Surrogate-model predictions

Compound, Space group, System, Functional, Result
wurtzite GaN, P63mc, Fe on Ga's site next to interstitial Cu, estimated HSE, pairing energy (positive means attraction) for neutral pair from neutral constituents 1.64 eV
m-O2Zr, -, Hf_{Zr}–Cl_{O} pair, ML-HSE, pairing energy (positive means attraction) for (Cl_{O}–Hf_{Zr})^{+3} formed from Cl_{O}^{+3} + Hf_{Zr}^{0} -0.04 eV